A fitted model's guesses for real and hypothetical materials (not first-principles results)

[ML-r²SCAN+rVV10 with HSE06 band edges] Fm3̄m strontium fluoride (111) contacted by Im3̄m cesium(100) (remark: this method failed a lab check): n-type Schottky barrier height = 1.07 eV
[ML-HSE06] Ca29La2O32 (Cmmm): estimated band-gap energy = 5.07 eV
[ML-HSE06] hexagonal BaP₂Br₂F₂₂ (P6₃22): estimated band-gap energy = 5.29 eV
[ML-r2SCAN] TiAl5Fe9Co (Immm), (112) surface: workfunction = 4.50 eV
[ML-r²SCAN+rVV10] Immm LiC(101) covered by R3̄m RbHoS₂(101̄4) (remark: this method failed a lab check): interface separation energy = 0.53 J/m2
[ML-r²SCAN+rVV10] Bi8Te7 (C2/m), (20-1) surface: workfunction = 4.29 eV
[ML-r2SCAN] orthorhombic MgScCrO₄ (Imma): hole effective mass = 4.6 m_0
[ML-r²SCAN with HSE06 band edges] HfGa2 on AlN(0001) (remark: this method failed a lab check): n-type Schottky barrier height = 2.49 eV
[ML-HSE06 with spin–orbit coupling] In0.6875Ga0.3125As/In0.5Al0.5As on InP0.75Sb0.25(001) (remark: this method failed a lab check): valence band lineup (In₀.₆₈₇₅Ga₀.₃₁₂₅As measured from In₀.₅Al₀.₅As) = 0.21 eV
[ML-r2SCAN] P in Rh at 750 K: Gibbs energy of GB segregation = -1.46 eV
[ML-r2SCAN] Rb2OsO2Cl4 (I4/mmm) (remark: without LO-TO splitting): highest Γ-point phonon frequency = 956 cm-1
[ML-r²SCAN+rVV10] amorphous Ge52Mg48 oxynitride with 66% N (remark: a learned potential made the glass): modulus of elasticity = 130 GPa
[ML-r²SCAN+rVV10] I-42d ZnGeAs2(100) on P21/c HfO2(111) (remark: this method failed a lab check): interface separation energy = 0.74 J/m2
[ML-r²SCAN+rVV10] amorphous Nb92Ba8 oxide (remark: a learned potential made the glass): formation energy relative to the pure elements = -2.89 eV atom⁻¹
[ML-HSE06] monoclinic ZrPN₃ (C2/m): clamped-ion dielectric permittivity ε(∞) = 6.34
[ML-r²SCAN+rVV10] SiSb2MoSe8 (R-3m): estimated band-gap energy = 0.00 eV